# Predictions of a model fitted to DFT for real and hypothetical materials (not simulated directly)

Task: estimate the ML-r²SCAN result for the (10-11) TbTe8W6 surface (R-3).
Answer: surface energy per unit area 0.41 J/m²

Task: estimate the ML-r2SCAN with HSE06 band edges result for a C substitutional on N (CN) in Hf2N2S (P-3m1) (defect formation energy minimized over growth conditions) (remark: further charges may be stable).
Answer: formation energy with the Fermi level at midgap 1.58 eV

Task: estimate the ML-r²SCAN result for HgPd4Pm (F-43m).
Answer: K_0 134 GPa

Q: What does ML-r²SCAN give for CsMoO6Ta (P21/m)?
A: The electron band mass is 2.25 m_0.

Task: estimate the ML-r²SCAN result for amorphous Zr56Ag44 (remark: a learned potential made the glass).
Answer: zero-frequency dielectric constant 18.3

Task: estimate the ML-r2SCAN+rVV10 result for the Fd-3m Ge(110)/Pnma SrCaSi(100) interface (remark: this method failed a lab check).
Answer: ideal work of separation 1.54 J/m²

Task: estimate the ML-r²SCAN result for LiMo2O8Sb (C2/c).
Answer: electron band mass 3.5 m_0

Q: What does ML-HSE06 give for the (10-1) AsO4Sc surface (P21/c) (from the bulk band edges)?
A: The ionization potential is 9.23 eV.

Task: estimate the ML-HSE06 + SOC result for CdS0.8125Se0.1875/In0.9375Ga0.0625P on In0.5Al0.5As(001) (remark: this method failed a lab check).
Answer: valence band offset E_v(CdS0.8125Se0.1875) − E_v(In0.9375Ga0.0625P) -0.76 eV

Q: What does ML-r2SCAN+rVV10 give for a-AlSe (atomic ratio Al:Se = 13:87) (remark: a learned potential made the glass)?
A: The density ρ is 4.07 g cm⁻³.

Q: What does ML-PBEsol give for Mo6Fe11C5 (C2/m)?
A: The bulk resistivity at room temperature is 113 uOhm cm.

Task: estimate the ML-r²SCAN result for Na2Co2GeO6 (P21).
Answer: K_0 111 GPa